Neural-network predictions (not calculations):

Calculations on NiSi [P63/mmc] with ML-r2SCAN (remark: without LO-TO splitting) yield a maximum zone-center phonon frequency (no LO-TO splitting) of 400 cm⁻¹.
Calculations on a-As0.38Te0.25S0.23Si0.14 with ML-r²SCAN+D3 (remark: a learned potential made the glass) yield an E_form of -0.11 eV per atom.
Calculations on β-Al0.75In0.25GaO3/β-Al1.5Sc0.5O3 on β-Al0.25In0.25Ga1.5O3(001) with an ML model of a dielectric-dependent hybrid+SOC (remark: this method failed a lab check) yield a ΔEc (β-Al1.5Sc0.5O3 relative to β-Al0.75In0.25GaO3) of 1.18 eV.
With ML-r²SCAN, quasi-harmonic to first order, we obtain for SrNi15O16 [Cmmm, no. 65] a r2SCAN-calculated average linear thermal expansivity at T = 300 K of 10.1 ×10⁻⁶ K⁻¹.